Machine-learning estimates, not calculations

{"formula": "Cmcm HfSi2(010) on P63/mmc Ti3Al(10-10)", "xc": "ML-predicted r²SCAN+rVV10", "interfacial work of separation [J/m²]": 4.32}
{"formula": "Ca₃SiO(001) (Pnma)/AlP(110) (F-43m) interface", "xc": "ML-predicted r²SCAN+rVV10", "interfacial work of separation [J/m²]": 1.21}
{"formula": "CuSbS₂(001) (Pnma)/Ca₃Ti₂O₇(100) (Cmc2₁) interface", "xc": "ML-predicted r²SCAN+rVV10", "interfacial work of separation [J/m²]": 0.57}
{"formula": "PdCu₃(111) (Pm-3m)/ZrGe₂(010) (Cmcm) interface", "xc": "ML-predicted r²SCAN+rVV10", "interfacial work of separation [J/m²]": 3.1}
{"formula": "P-6m2 WC(10-10) on Pnma MoGe2(001)", "xc": "ML-predicted r²SCAN+rVV10", "interfacial work of separation [J/m²]": 3.8}
{"formula": "Pb(001) deposited on cubic perovskite-type SrMoO₃(110)", "xc": "ML-predicted r²SCAN+rVV10", "remark": "this method has passed no lab check, and failed one on pairs that react", "interfacial work of separation [J/m²]": 0.67}
{"formula": "Im-3m Ta(100) on Pmmn Cu3Ge(001)", "xc": "ML-predicted r²SCAN+rVV10", "interfacial work of separation [J/m²]": 3.78}
{"formula": "Cmcm Fe3Al2Si4(010) on I41md NbP(001)", "xc": "ML-predicted r²SCAN+rVV10", "interfacial work of separation [J/m²]": 3.66}
{"formula": "NdCd(110) (Pm-3m)/NiSb(10-11) (P6₃/mmc) interface", "xc": "ML-predicted r²SCAN+rVV10", "interfacial work of separation [J/m²]": 2.61}
{"formula": "Ga(010) on Ca-ended CaTiO3(010) (orthorhombic perovskite structure)", "xc": "ML-predicted r²SCAN+rVV10", "remark": "this method failed a lab check: a work of adhesion's change between two substrates", "interfacial work of separation [J/m²]": 0.88}
{"formula": "Nb₂AlC(0001) (P6₃/mmc)/CuBSe₂(103) (I-42d) interface", "xc": "ML-predicted r²SCAN+rVV10", "remark": "this method failed a lab check: work of separation", "interfacial work of separation [J/m²]": 3.04}
{"formula": "Ag(110) (Fm-3m)/Co₂FeGa(111) (Fm-3m) interface", "xc": "ML-predicted r²SCAN+rVV10", "interfacial work of separation [J/m²]": 2.88}